Properties predicted by machine learning for materials that may not exist.

## LaCu11Si [No. 12]
ML-r²SCAN results
plasma frequency along the direction where it is highest: 4.73 eV

## Y3MgN3 [Pmma]
ML-r2SCAN+rVV10 results
plasma frequency along the direction where it is highest: 3.25 eV

## Ni9Ge [No. 2]
ML-r²SCAN results
plasma frequency along the direction where it is highest: 4.82 eV

## LaScSb2 [No. 123]
ML-r2SCAN+rVV10 results
plasma frequency along the direction where it is highest: 2.19 eV